Estimated by a model fitted to DFT

Within ML-predicted r²SCAN+rVV10, I4/mcm Pt<sub>3</sub>Ge(101)/P4/mmm CoPt(001) is found to have a work of separation of 3.98 J m⁻².

I4/mcm Zr2Si(001) on I-42d ZnGeAs2(110) was studied in ML-predicted r²SCAN+rVV10 (remark: this method failed a lab check: work of separation), where its work of separation equals 2.96 J m⁻².

Within ML-predicted r²SCAN+rVV10, P-3m1 Ag<sub>2</sub>F(10-10)/Cmcm YGe<sub>3</sub>(001) is found to have a work of separation of 1.85 J m⁻².

Within ML-predicted r²SCAN+rVV10, F-43m TiPtGe(110)/I-43d Sc<sub>4</sub>C<sub>3</sub>(110) is found to have a work of separation of 2.88 J m⁻².

I4<sub>1</sub>/amd Zr<sub>9</sub>S<sub>2</sub>(001)/Fm-3m PaN(100) was studied in ML-predicted r²SCAN+rVV10, where its work of separation equals 2.46 J m⁻².

Fm-3m Na2Te(110) on P4/nmm NaMgAs(001) was studied in ML-predicted r²SCAN+rVV10, where its work of separation equals 0.32 J m⁻².

Within ML-predicted r²SCAN+rVV10, P-31m InSiTe<sub>3</sub>(0001)/P6<sub>3</sub>/mmc MoTe<sub>2</sub>(0001) is found to have a work of separation of 0.31 J m⁻².

Imma BaAg<sub>2</sub>(011)/Pbam Bi<sub>2</sub>Al<sub>4</sub>O<sub>9</sub>(010) was studied in ML-predicted r²SCAN+rVV10 (remark: this method failed a lab check: work of separation), where its work of separation equals 0.84 J m⁻².

Within ML-predicted r²SCAN+rVV10, Cmcm CrB(010)/I4/mcm Ba<sub>3</sub>SiO<sub>5</sub>(001) (remark: this method failed a lab check: work of separation) is found to have a work of separation of 1.18 J m⁻².

the Ag(001)–WO<sub>3</sub>(010) (monoclinic tungsten trioxide type) interface was studied in ML-predicted r²SCAN+rVV10 (remark: this method failed a lab check: a work of adhesion's change between two substrates), where its work of separation equals 0.65 J m⁻².

P-6m2 NbN(10-12)/I4/mmm Pt<sub>2</sub>Si(112) was studied in ML-predicted r²SCAN+rVV10, where its work of separation equals 3.85 J m⁻².

Im-3m Ra(100)/P6<sub>3</sub>/mmc Ti(10-10) was studied in ML-predicted r²SCAN+rVV10, where its work of separation equals 1.39 J m⁻².

Within ML-predicted r²SCAN+rVV10, Pna21 BeSiN2(010) on Pm-3m Ca3BiN(100) is found to have a work of separation of 2.09 J m⁻².

Within ML-predicted r²SCAN+rVV10, P6<sub>3</sub>/mmc Ru(0001)/P6/mmm YCo<sub>5</sub>(0001) is found to have a work of separation of 4.43 J m⁻².

Pm-3m TmIn<sub>3</sub>(111)/P4/mmm MnPt(101) was studied in ML-predicted r²SCAN+rVV10, where its work of separation equals 2.55 J m⁻².

P-42<sub>1</sub>c Pd<sub>4</sub>Se(001)/Fm-3m ThGe(100) was studied in ML-predicted r²SCAN+rVV10, where its work of separation equals 3.33 J m⁻².

Pm-3n Mo<sub>3</sub>Si(110)/F-43m TiNiSn(110) was studied in ML-predicted r²SCAN+rVV10 (remark: this method failed a lab check: work of separation), where its work of separation equals 3.75 J m⁻².

Within ML-predicted r²SCAN+rVV10, R-3m NaHoS<sub>2</sub>(0001)/F-43m BAs(111)B is found to have a work of separation of 0.7 J m⁻².

P6<sub>3</sub>/mmc Pm(0001)/F-43m CdTe(111)B was studied in ML-predicted r²SCAN+rVV10 (remark: this method failed a lab check: work of separation), where its work of separation equals 1.9 J m⁻².

Im-3m Li(110)/C2/m Pt<sub>3</sub>Si(11-1) was studied in ML-predicted r²SCAN+rVV10, where its work of separation equals 2.96 J m⁻².

Within ML-predicted r²SCAN+rVV10, Ta(110) on TiC(110) (rock salt structure) (remark: this method has passed no lab check, and failed one on pairs that react) is found to have a work of separation of 5.25 J m⁻².

Within ML-predicted r²SCAN+rVV10, Fm-3m Ni(111)/I4<sub>1</sub>/amd TaBO<sub>4</sub>(100) (remark: this method failed a lab check: work of separation) is found to have a work of separation of 1.34 J m⁻².

Within ML-predicted r²SCAN+rVV10, P6<sub>3</sub>/mmc Cr<sub>2</sub>AlC(10-10)/Fm-3m TbAs(100) is found to have a work of separation of 1.36 J m⁻².

Within ML-predicted r²SCAN+rVV10, Pa-3 PdAs<sub>2</sub>(100)/Cmcm NiB(110) is found to have a work of separation of 2.17 J m⁻².

Within ML-predicted r²SCAN+rVV10, F-43m GaP(100) on P-3m1 CaI2(0001) is found to have a work of separation of 0.21 J m⁻².

P4/nmm TaMoN(001)/C2 Ni<sub>5</sub>Ge<sub>3</sub>(110) was studied in ML-predicted r²SCAN+rVV10, where its work of separation equals 1.9 J m⁻².

Within ML-predicted r²SCAN+rVV10, Imm2 Cu2GeTe3(010) on I-42d CdSnP2(110) (remark: this method failed a lab check: work of separation) is found to have a work of separation of 1.19 J m⁻².

Within ML-predicted r²SCAN+rVV10, P6/mmm YbSi<sub>2</sub>(11-21)/Fm-3m Fe<sub>3</sub>Si(110) is found to have a work of separation of 2.77 J m⁻².

Fm-3m Co(111)/Pnma ZrPtGe(001) was studied in ML-predicted r²SCAN+rVV10, where its work of separation equals 3.67 J m⁻².

P6/mmm LaZn<sub>5</sub>(10-10)/P4/nmm CaHCl(001) was studied in ML-predicted r²SCAN+rVV10 (remark: this method failed a lab check: work of separation), where its work of separation equals 0.35 J m⁻².

P6222 TaGe2(0001) on Pm-3m Sc3InN(110) was studied in ML-predicted r²SCAN+rVV10, where its work of separation equals 2.33 J m⁻².

Within ML-predicted r²SCAN+rVV10, Fd-3m LaRu2(100) on Immm Nb3B4(101) is found to have a work of separation of 4.34 J m⁻².